Chapter 3 focuses on F2, with an ML-estimated Debye temperature Θ_D of 157 kelvin.
Chapter 3 focuses on Pr2Si8Rh, with an ML-estimated Debye temperature Θ_D of 443 kelvin.